Machine-learning estimates, not calculations

* Pt(001)/N-terminated tungsten carbide-structured TaN(0001): ML-estimated r²SCAN+rVV10 (remark: this method has passed no lab check, and failed one on pairs that react) work of separation 2.77 J/m²
* R-3 ZnTiO3(0001) on Fm-3m RaF2(111): ML-estimated r²SCAN+rVV10 work of separation 1.51 J/m²
* Zr$_3$Te(101) grown on LaGa$_2$(10$\bar{1}$1): ML-estimated r²SCAN+rVV10 work of separation 2.16 J/m²
* Pbcn FeAl3Si2(001) on P63/mmc Mg(10-11): ML-estimated r²SCAN+rVV10 work of separation 1.9 J/m²
* ThCl$_4$(101) grown on K$_2$Te(110): ML-estimated r²SCAN+rVV10 work of separation 0.39 J/m²
* Cu$_6$Sn$_5$(001) grown on hexagonal CdSe(10$\bar{1}$0): ML-estimated r²SCAN+rVV10 (remark: this method failed a lab check: work of separation) work of separation 0.8 J/m²
* P42/mnm Ti2N(210) on Fm-3m SnF3(111): ML-estimated r²SCAN+rVV10 (remark: this method failed a lab check: work of separation) work of separation 3.19 J/m²
* cubic CuI(100) grown on CsBr(100): ML-estimated r²SCAN+rVV10 work of separation 0.61 J/m²
* NiGe(101) grown on Ti$_3$SiC$_2$(0001): ML-estimated r²SCAN+rVV10 work of separation 4.42 J/m²
* SrAg$_5$(10$\bar{1}$0) grown on GeS(100): ML-estimated r²SCAN+rVV10 (remark: this method failed a lab check: work of separation) work of separation 0.95 J/m²
* VP(10$\bar{1}$0) grown on TaSb$_2$(001): ML-estimated r²SCAN+rVV10 work of separation 2.41 J/m²
* LaMg$_2$(100) grown on MgF$_2$(110): ML-estimated r²SCAN+rVV10 (remark: this method failed a lab check: work of separation) work of separation 0.87 J/m²